Estimates for ideal, clean interfaces

Crystal & Theory & Remark & Work of separation per unit area [J/m^2] \\
\hline
Fm-3m ZrB12(110) on Fm-3m LiI(110) & surrogate r2SCAN+rVV10 & this method failed a lab check: work of separation & 0.78 \\
RbHoS2(11-20) covered by SrGa4(101) & surrogate r2SCAN+rVV10 & this method failed a lab check: work of separation & 1.02 \\
cubic copper(I) iodide (111)B covered by SrCaGe(001) & surrogate r2SCAN+rVV10 & - & 0.89 \\
copper(110) covered by zirconium ditelluride (0001) & surrogate r2SCAN+rVV10 & - & 1.2 \\
Pnma YScO3(001) on R-3m KLuS2(10-14) & surrogate r2SCAN+rVV10 & - & 1.01 \\
P4/mmm TiAl(001) on Im-3m Ta(110) & surrogate r2SCAN+rVV10 & - & 5.05 \\
KHoS2(0001) covered by nickel diantimonide (010) & surrogate r2SCAN+rVV10 & this method failed a lab check: work of separation & 0.28 \\
zinc tin phosphide (110) covered by niobium(110) & surrogate r2SCAN+rVV10 & this method failed a lab check: work of separation & 2.85 \\